Estimated by a model fitted to DFT

ML-HSE06 run on anatase (titania), zirconium-titanium pair (Zr_Ti–Tiᵢ) finished: E_bind for (Zr_Ti-Tiᵢ)[+3] formed from Zr_Ti[0] + Tiᵢ[+3] (> 0 is attractive) = -0.01 eV
ML-estimated HSE06 run on 4H-carborundum in P6₃mc, #186, aluminum-fluorine pair (Al_Si–Fᵢ) finished: E_bind for (Al_Si-Fᵢ)[0] formed from Al_Si[-1] + Fᵢ[+1] (> 0 is attractive) = 1.04 eV
surrogate HSE06 run on theta-aluminium oxide in C2/m, #12, germanium-vacancy pair (Ge_Al–V_Al) finished: E_bind for (Ge_Al-V_Al)[+1] formed from Ge_Al[+1] + V_Al[0] (> 0 is attractive) = -0.01 eV
ML-predicted HSE06 run on monoclinic indium gallium zinc oxide (InGaZnO₄) in P2/m, #10, sulfur-tin pair (S_O–Sn_Ga), ordered mixed crystal finished: E_bind for (S_O-Sn_Ga)[+1] formed from S_O[0] + Sn_Ga[+1] (> 0 is attractive) = -0.01 eV
ML-estimated HSE06 run on MgO in Fm-3m, vacancy of Mg next to interstitial Ni finished: E_bind for EF at midgap (> 0 is attractive) = 2.26 eV
ML-predicted HSE06 run on monoclinic zirconium oxide, tellurium-yttrium pair (Te_O–Y_Zr) finished: E_bind for EF at the CBM (> 0 is attractive) = 0.23 eV
surrogate HSE06 run on aluminium nitride (AlN), vacancy-chlorine pair (V_Al–Clᵢ) finished: E_bind for neutral defects (> 0 is attractive) = 4.96 eV
ML-estimated HSE06 run on gallium(III) arsenide (GaAs), molybdenum-chromium pair (Mo_Ga–Crᵢ) finished: E_bind for EF at the CBM (> 0 is attractive) = 0.8 eV
ML-HSE06 run on tungstenite (tungsten disulphide) in P6₃/mmc, #194, magnesium-selenium pair (Mg_W–Se_S) finished: E_bind for (Mg_W-Se_S)[0] formed from Mg_W[0] + Se_S[0] (> 0 is attractive) = 0.33 eV
ML-HSE06 run on h-BN in P63/mmc, C on N's site next to Zn on B's site finished: E_bind for EF at midgap (> 0 is attractive) = -0.24 eV
ML-estimated HSE06 run on wurtzite ZnO in P63mc, Mg on Zn's site next to Mn on Zn's site finished: E_bind for (Mg_Zn-Mn_Zn)[0] formed from Mg_Zn[0] + Mn_Zn[0] (> 0 is attractive) = 0.02 eV
estimated HSE06 run on elemental silicon (Si), magnesium-silicon pair (Mg_Si–Siᵢ) finished: E_bind for neutral defects (> 0 is attractive) = 3.69 eV
surrogate HSE06 run on wurtzite beryllia, gallium-fluorine pair (Ga_Be–Fᵢ) finished: E_bind for (Ga_Be-Fᵢ)[+2] formed from Ga_Be[+1] + Fᵢ[+1] (> 0 is attractive) = -0.82 eV
ML-predicted HSE06 run on α-quartz silicon dioxide, selenium-hydrogen pair (Se_O–Hᵢ) finished: E_bind for EF at midgap (> 0 is attractive) = 0.43 eV
estimated HSE06 run on wurtzite GaN in P63mc, Cd on Ga's site next to Mo on Ga's site finished: E_bind for (Cd_Ga-Mo_Ga)[+2] formed from Cd_Ga[-1] + Mo_Ga[+3] (> 0 is attractive) = 1.43 eV
estimated HSE06 run on 2H-molybdenum(IV) sulfide in P6₃/mmc, #194, rhenium-yttrium pair (Re_Mo–Y_Mo) finished: E_bind for (Re_Mo-Y_Mo)[-1] formed from Re_Mo[+1] + Y_Mo[-2] (> 0 is attractive) = 0.97 eV
ML-predicted HSE06 run on A-lanthanum(III) oxide, tungsten-vacancy pair (W_La–V_O) finished: E_bind for neutral defects (> 0 is attractive) = 0.74 eV
estimated HSE06 run on gallium(III) phosphide (GaP), selenium-nitrogen pair (Se_P–Nᵢ) finished: E_bind for (Se_P-Nᵢ)[0] formed from Se_P[+1] + Nᵢ[-1] (> 0 is attractive) = 0.65 eV
estimated HSE06 run on cadmium(II) telluride (CdTe), arsenic-iodine pair (As_Te–I_Te) finished: E_bind for EF at the VBM (> 0 is attractive) = -0.01 eV
surrogate HSE06 run on monoclinic HfO2 in P21/c, Ba on Hf's site next to Be on Hf's site finished: E_bind for (Ba_Hf-Be_Hf)[-2] formed from Ba_Hf[0] + Be_Hf[-2] (> 0 is attractive) = 2.5 eV
ML-HSE06 run on tetragonal hafnium orthosilicate (HfSiO₄) in I4₁/amd, #141, beryllium-phosphorus pair (Be_Hf–P_Si) finished: E_bind for (Be_Hf-P_Si)[-5] formed from Be_Hf[-2] + P_Si[-3] (> 0 is attractive) = -0.93 eV
surrogate HSE06 run on ZrSiO4 in I41/amd, Sc on Si's site next to a vacancy of O finished: E_bind for neutral defects (> 0 is attractive) = 3.71 eV
ML-HSE06 run on monoclinic hafnium zirconate (HfZrO₄) in Pc, #7, manganese-silicon pair (Mn_Zr–Si_Hf), ordered mixed crystal finished: E_bind for (Mn_Zr-Si_Hf)[+1] formed from Mn_Zr[+1] + Si_Hf[0] (> 0 is attractive) = 0.56 eV
surrogate HSE06 run on cubic carbon (C) in Fd3̄m, #227, platinum-chlorine pair (Pt_C–Clᵢ) finished: E_bind for (Pt_C-Clᵢ)[+1] formed from Pt_C[0] + Clᵢ[+1] (> 0 is attractive) = 2.26 eV